Machine-learning estimates, not calculations

With surrogate r2SCAN+rVV10, we obtain for Fm-3m Ag(110) on P-3m1 CaMg2Sb2(10-11) (remark: this method failed a lab check: work of separation) an interface separation energy of 1.1 J m⁻².
With surrogate r2SCAN+rVV10, we obtain for Pnma Cr3C2(001) on P6/mmm MgB2(10-11) an interface separation energy of 3.8 J m⁻².
With surrogate r2SCAN+rVV10, we obtain for an iron (110)/hafnium monosilicide (210) stack (remark: this method has passed no lab check, and failed one on pairs that react) a work of interfacial separation per unit area of 3.9 J m⁻².
Calculations on Fm-3m Pt(110) on P-421c Pd4S(100) with surrogate r2SCAN+rVV10 yield an interface separation energy of 3.6 J m⁻².
Calculations on Fm-3m ScB12(111) on R-3c Ni3C(01-12) with surrogate r2SCAN+rVV10 yield an interface separation energy of 4.9 J m⁻².
With surrogate r2SCAN+rVV10, we obtain for rhombohedral CuRhO2 (01-12) deposited on stannite Cu2CdSnTe4 (001) an interface separation energy of 0.9 J m⁻².
Calculations on Pnma YScO3(001) on Pbcn CaNb2O6(100) with surrogate r2SCAN+rVV10 yield an interface separation energy of 1 J m⁻².
Calculations on tetragonal AlInP2 (112) [zincblende (110)] deposited on orthorhombic HfGeTe4 (010) with surrogate r2SCAN+rVV10 yield an interface separation energy of 0.4 J m⁻².
Calculations on cubic ZrRu (110) deposited on orthorhombic lanthanum scandate (001) with surrogate r2SCAN+rVV10 (remark: this method failed a lab check: work of separation) yield an interface separation energy of 2.4 J m⁻².
With surrogate r2SCAN+rVV10, we obtain for face-centered cubic silver (110) deposited on rhombohedral Ba2BiSbO6 (0001) (remark: this method failed a lab check: work of separation) an interface separation energy of 0.7 J m⁻².
Calculations on tantalum nitride (11-20) [P-62m] deposited on cubic FeNi3 (110) with surrogate r2SCAN+rVV10 yield an interface separation energy of 2.9 J m⁻².
With surrogate r2SCAN+rVV10, we obtain for orthorhombic V3B4 (001) deposited on zircon-type hafnium silicate (110) (remark: this method failed a lab check: work of separation) an interface separation energy of 1.8 J m⁻².